monoclinic F2 Na1 O4 S1 V1 [P21/c, monoclinic] was studied in ML-r2SCAN+U and HSE06, where its static dielectric constant equals 6.7.